Estimated by a model fitted to DFT

## AgScO2 (01-12) with a TiAl (101) overlayer
ML-r²SCAN+rVV10 results
remark: this method failed a lab check: work of separation
ideal work of separation (W_sep): 2.56 J/m²

## LiGa (111) with a Ti4O5 (101) overlayer
ML-r²SCAN+rVV10 results
ideal work of separation (W_sep): 2.25 J/m²

## Pm-3n Nb3Ge(111) on P63/mmc Mg(10-10)
ML-r²SCAN+rVV10 results
ideal work of separation (W_sep): 2.19 J/m²

## MgCN2 (01-12) with a PbTe (100) overlayer
ML-r²SCAN+rVV10 results
ideal work of separation (W_sep): 0.3 J/m²